ML-DFT (r2SCAN) gives Ba2CaB2F12 [Pnma] an energy separation between the two highest valence bands of 0.00 eV.
ML-r²SCAN+rVV10 with HSE06 band edges gives the LiI(100) [Fm-3m]/ZnIn2Se4(100) [I-4] interface a conduction band offset ΔEc (positive if lower in ZnIn2Se4) of 3.8 eV.
ML-DFT (r2SCAN) predicts that SrLa3Rh8 [R3m, rhombohedral] has an imaginary part of the interband dielectric function at 5 eV of 9.
ML-r²SCAN with HSE06 band edges predicts that Hf4CuSi4 in contact with diamond(110) (remark: this method failed a lab check) has a p-type Schottky barrier of 1.0 eV.
ML-r²SCAN+rVV10 gives Y4GaTe3 [Cmmm, orthorhombic] a worst-axis ρ0λ of 31 ×10⁻¹⁶ Ω m².
ML-r²SCAN+U predicts that CoPdPt2O6 [Cmmm] has an effective hole mass for density of states calculations of 2.2 m₀.
ML-DFT (r2SCAN) gives La2AgYSi2 [P-6m2, hexagonal] a reflectance at 450 nm of 44 %.
ML-hybrid DFT (HSE06) gives the (100) surface of RhSbO4 [I41md] (from the bulk band edges) an EA of 5.6 eV.
ML-r²SCAN shifted to the HSE06 gap predicts that RbBaMnH6 [R3c, rhombohedral] has an Abbe value of 17.
ML-DFT (r2SCAN) predicts that TiFeNbPt [I-4m2, tetragonal] has a longitudinal wave velocity of 5.0 km s⁻¹.
ML-DFT (r2SCAN) predicts that Zr2CoSb3 [I4/mmm, tetragonal] has a reflectance at 550 nm of 49 %.
ML-DFT (r2SCAN) predicts that La2Ge4AlSn3 [P-4m2] has a volume per atom of 24 Å^3/atom.